Rough figures, taken from calculations and perturbed at random.

The approximate r2SCAN+rVV10 result for the unrelaxed work of separation of the Co(0001)/monolayer PdS₂ junction (remark: the sheet didn't stay whole) is about 2.3 J/m².
Estimated upper bound on the migration barrier (in all three dimensions) for Liᵢ migration in hexagonal gallium(III) nitride (P6₃mc, wurtzite, q = +1) (approximate DFT-r2SCAN): 1.73 eV.
What does approximate DFT-r2SCAN give for the upper bound on the migration barrier (in all three dimensions) of As migration by the interstitial mechanism in La2O3 (P-3m1, hexagonal, charge +3) (remark: The lowest form's or the saddle's largest moves, in the smaller cell and then in HSE06, add up to over 0.8 Å, so HSE06's value is less sure)? 3.04 eV.
If approximate DFT-HSE06 is used for a F–O defect pair (F_O–Oᵢ) in ferroelectric orthorhombic hafnium dioxide (remark: the host may rearrange around F_O–O_i(0)), the resulting binding energy (positive if they attract) (between neutral defects) is 3.1 eV.
For Im-3m K(110) on Ia-3 Dy2O3(110) (remark: this method failed a lab check: work of separation), the work of separation expected from approximate r2SCAN+rVV10 is 0.1 J/m².
As for La on Hf's site next to Ta on Hf's site in HfZrO4 (Pc, an ordered alloy) (remark: some electrons of La_Hf–Ta_Hf(-4) may be the host's own; some electrons of La_Hf–Ta_Hf(-5) may be the host's own; La_Hf–Ta_Hf(-5) may not be converged), the transition level above valence band (-4/-5) with approximate DFT-r2SCAN comes out at 4.42 eV.
The approximate r2SCAN+rVV10 with HSE06 band edges data give the hole barrier from the lower sheet into the upper for a bilayer with CF on top of CdI₂ (remark: this method failed a lab check: barrier for holes) as 2.19 eV.
Note that the approximate DFT-HSE06 metastable transition level below conduction band (-2/-3) for a Sr–H defect pair (Sr_Hf–Hᵢ) in monoclinic hafnium dioxide (P2₁/c) is 2.42 eV.
The approximate DFT-r2SCAN functional places the segregation energy per defect for a Σ5(310) GB in Mo with S substituted at the expanded site (3× supercell) at -2.09 eV.
Estimated metastable transition level below conduction band (-1/-2) for an In–O defect pair (In_Ga–Oᵢ) in monoclinic gallia (approximate DFT-HSE06): 1.15 eV.
Result for Si migration by the interstitial mechanism in BAs (F-43m, zinc-blende, charge +2) (remark: In r2SCAN a form with the displaced host atom further from the guest, or the host further rearranged, lies up to 0.8 eV below the lowest compact form), approximate DFT-HSE06 level, migration barrier (in all three dimensions): 1.3 eV.
